Neural-network predictions (not calculations)

Q: What does ML-r²SCAN give for Pt3Ga in contact with BeTe(110)?
A: The interfacial energy σ is 0.62 J m⁻².

Task: estimate the ML-r²SCAN result for the amorphous HfO2–crystalline Nb3RuC4 interface (remark: a learned potential made the glass).
Answer: unrelaxed work of separation 1.45 J m⁻²

Q: What does ML-r2SCAN+rVV10 with HSE06 band edges give for ML SnSe2 supported on Ag(110) (remark: this method failed a lab check)?
A: The n-type barrier height is 0.02 eV.

Task: estimate the ML-r²SCAN result for Rb2Hg2RuO6 (space group C2/m).
Answer: CBM effective mass 6.0 m_e

Task: estimate the ML-r²SCAN result for RbInP2O7 (space group P21/c).
Answer: estimated energy band gap 4.90 eV

Task: estimate the ML-HSE06 result for the (10-10) surface of Al2Mo3N6 (space group P63/mcm) (from the bulk band edges).
Answer: E_vac − E_VBM 3.70 eV

Task: estimate the ML-r2SCAN+rVV10 result for IrIn16Mg15Sb32 (space group Imm2).
Answer: estimated energy band gap 0.00 eV

Task: estimate the ML-HSE06 result for a Zr-on-F antisite in YZr3F15 (space group C2/c) (remark: further charges may be stable).
Answer: (+/0) donor level above the valence band 6.42 eV

Task: estimate the ML-r2SCAN+rVV10 result for Cu3Au(111) on ZrC(001) (rock salt structure) (remark: this method failed a lab check).
Answer: work of separation (WoS) 2.30 J m⁻²

Task: estimate the ML-r²SCAN result for a neutral Zr vacancy defect in ZrTa4Ir5 (space group P4/mmm) (Zr-rich chemical potentials).
Answer: formation enthalpy 3.00 eV

Task: estimate the ML-r²SCAN result for WIr in contact with Ge(111).
Answer: interfacial energy σ 0.97 J m⁻²

Task: estimate the ML-HSE06 result for amorphous 56SrO·44SiO2 (remark: a learned potential made the glass).
Answer: estimated Eg (with band tails) 5.15 eV

Q: What does ML-r2SCAN, quasi-harmonic to first order give for Y3Pa6N8 (space group P-31m)?
A: The mean linear thermal expansion coefficient at 300 K from r2SCAN is 6.9 ppm/°C.

Q: What does ML-r²SCAN give for Te3SiO8 (space group P-43m)?
A: The ε_elec from r2SCAN is 4.04.

Task: estimate the ML-r2SCAN with HSE06 band edges result for ZrCr2 in contact with AlGaN2(000-1) (remark: this method failed a lab check).
Answer: n-type barrier height 1.55 eV

Q: What does ML-r2SCAN+rVV10 with HSE06 band edges give for KHgF3(100) with a ZnSiN2(010) overlayer?
A: The valence-band offset (film minus the substrate) is 0.77 eV.